Estimates from a network trained on simulations for materials that may not exist (not calculations):

crystal  space group  case  method  defect formation energy [eV]
Sr4Ti4CN7  P-42m, tetragonal  neutral N vacancy, nitrogen-rich environment  ML-r2SCAN  1.97
Gd7Ga7MoO24  P63/mmc, hexagonal  neutral Ga vacancy, gallium-rich environment  ML-r2SCAN  7.73